Learned estimates of DFT results (not simulated directly):

With ML-r2SCAN with HSE06 band edges, we obtain for Rh_Sr in Sr3Mn4Fe4B12Rh6O44 in No. 2 (in the growth that favours it most) (remark: further charges may be stable) a midgap formation energy of 2.5 eV.
Calculations on O on P's site in Ga3AlP4 in P-43m (in the growth that favours it most) with ML-r2SCAN with HSE06 band edges (remark: further charges may be stable) yield a midgap formation energy of 3.4 eV.
With ML-r2SCAN+rVV10 with HSE06 band edges, we obtain for N_O in RbDyO2 in No. 147 (in the growth that favours it most) (remark: further charges may be stable) a midgap formation energy of 2.2 eV.
Calculations on Ti_Ca in Ca4PdZr3S12 in No. 146 with an ML model of the study of a defect (r2SCAN, against HSE06's band edges) (remark: further charges may be stable) yield a formation energy of the defect with the Fermi level at mid-gap, under growth conditions that favour it of 0.7 eV.
Calculations on Mo on La's site in La3Mo4S16F in P-1 (in the growth that favours it most) with ML-r2SCAN with HSE06 band edges (remark: further charges may be stable) yield a midgap formation energy of 2.6 eV.
With ML-r2SCAN with HSE06 band edges, we obtain for Ga_i in zinc thiogallate (ZnGa2S4) in No. 82 (in the growth that favours it most) (remark: further charges may be stable) a midgap formation energy of 2.0 eV.
Calculations on O_i in Cu2CdGe4S10 in No. 122 with an ML model of the study of a defect (r2SCAN, against HSE06's band edges) (remark: further charges may be stable) yield a formation energy of the defect with the Fermi level at mid-gap, under growth conditions that favour it of 1.6 eV.
Calculations on Ba on Ca's site in Ba3Ca3Sb2As2 in P63/mmc (in the growth that favours it most) with ML-r2SCAN+rVV10 with HSE06 band edges (remark: further charges may be stable) yield a midgap formation energy of 0.4 eV.
Calculations on In_Ge in olivine-type Mg2GeS4 with an ML model of the study of a defect (r2SCAN, against HSE06's band edges, with one trapped carrier's self-interaction removed) (remark: further charges may be stable) yield a formation energy of the defect with the Fermi level at mid-gap, under growth conditions that favour it of 0.5 eV.
With ML-r2SCAN with HSE06 band edges, we obtain for Cl_S in Cu2CdSnSe2S2 in No. 42 (in the growth that favours it most) (remark: further charges may be stable) a midgap formation energy of 0.6 eV.
With ML-r2SCAN with HSE06 band edges, we obtain for K on Ba's site in BaV2MoO8 in P21/c (in the growth that favours it most) (remark: further charges may be stable) a midgap formation energy of 0.3 eV.
Calculations on Al_Sn in chalcopyrite BeSnP2 (in the growth that favours it most) with ML-r2SCAN with HSE06 band edges (remark: further charges may be stable) yield a midgap formation energy of 0.1 eV.
Calculations on Sn_Bi in BiSbSe3 in No. 62 (in the growth that favours it most) with ML-r2SCAN+rVV10 with HSE06 band edges (remark: further charges may be stable) yield a midgap formation energy of 0.3 eV.
Calculations on Na_i in Na2CuO2(OH)2·4H2O in No. 2 (in the growth that favours it most) with ML-r2SCAN+rVV10 with HSE06 band edges (remark: further charges may be stable) yield a midgap formation energy of 1.1 eV.
With ML-r2SCAN with HSE06 band edges, we obtain for Sn_As in Ga4AsN3 in No. 198 (in the growth that favours it most) (remark: further charges may be stable) a midgap formation energy of 1.8 eV.
Calculations on N_i in BaSrO2 in No. 166 with an ML model of the study of a defect (r2SCAN, against HSE06's band edges) (remark: further charges may be stable) yield a formation energy of the defect with the Fermi level at mid-gap, under growth conditions that favour it of 3.1 eV.
With ML-r2SCAN with HSE06 band edges, we obtain for H_i in Bi3InO6 in No. 148 (in the growth that favours it most) (remark: further charges may be stable) a midgap formation energy of 0.4 eV.
Calculations on Rb_Sr in Sr3In2P4 in No. 58 (in the growth that favours it most) with ML-r2SCAN+rVV10 with HSE06 band edges (remark: further charges may be stable) yield a midgap formation energy of 0.9 eV.
With ML-r2SCAN with HSE06 band edges, we obtain for Va_As in Al8As7P in No. 216 (in the growth that favours it most) (remark: further charges may be stable) a midgap formation energy of 2.8 eV.
Calculations on Ta on Al's site in AlTaO4 in Cmcm (in the growth that favours it most) with ML-r2SCAN with HSE06 band edges (remark: further charges may be stable) yield a midgap formation energy of -1.2 eV.
With ML-r2SCAN with HSE06 band edges, we obtain for F_O in Ac4Ge3O12 in No. 220 (in the growth that favours it most) (remark: further charges may be stable) a midgap formation energy of 0.4 eV.
With ML-r2SCAN+rVV10 with HSE06 band edges, we obtain for Ta_Mg in MgCdTe2 in No. 160 (in the growth that favours it most) (remark: further charges may be stable) a midgap formation energy of 2.2 eV.
With ML-r2SCAN with HSE06 band edges, we obtain for Mg_Sb in lanthanum orthoantimonate (LaSbO4) in No. 14 (in the growth that favours it most) (remark: further charges may be stable) a midgap formation energy of 2.4 eV.
With ML-r2SCAN+rVV10 with HSE06 band edges, we obtain for As on Cs's site in Cs12Sb3Te8As17 in P2 (in the growth that favours it most) (remark: further charges may be stable) a midgap formation energy of 0.9 eV.
Calculations on Cl_O in CsNaLiAlO3 in No. 2 (in the growth that favours it most) with ML-r2SCAN with HSE06 band edges (remark: further charges may be stable) yield a midgap formation energy of 1.8 eV.
With ML-r2SCAN with HSE06 band edges, we obtain for Ba_i in BaSb8 in No. 2 (in the growth that favours it most) (remark: further charges may be stable) a midgap formation energy of 2.6 eV.
Calculations on Li_Mg in magnesium boron nitride (Mg3BN3) in No. 123 with an ML model of the study of a defect (r2SCAN, against HSE06's band edges, with one trapped carrier's self-interaction removed) (remark: further charges may be stable) yield a formation energy of the defect with the Fermi level at mid-gap, under growth conditions that favour it of 0.4 eV.
With ML-r2SCAN+rVV10 with HSE06 band edges, we obtain for Va_Ba in BaB2As2 in No. 14 (in the growth that favours it most) (remark: further charges may be stable) a midgap formation energy of 1.3 eV.
With ML-r2SCAN+rVV10 with HSE06 band edges, we obtain for H_i in HgCd2Se2S in No. 36 (in the growth that favours it most) (remark: further charges may be stable) a midgap formation energy of 0.9 eV.
With ML-r2SCAN with HSE06 band edges, we obtain for Ca_P in Ca5P4 in No. 64 (in the growth that favours it most) (remark: further charges may be stable) a midgap formation energy of 2.9 eV.
Calculations on H_i in Ge3Si in No. 115 with an ML model of the study of a defect (r2SCAN, against HSE06's band edges) (remark: further charges may be stable) yield a formation energy of the defect with the Fermi level at mid-gap, under growth conditions that favour it of 2.1 eV.
Calculations on F_O in magnesium orthosilicate (Mg2SiO4) in No. 36 (in the growth that favours it most) with ML-r2SCAN with HSE06 band edges (remark: further charges may be stable) yield a midgap formation energy of 0.9 eV.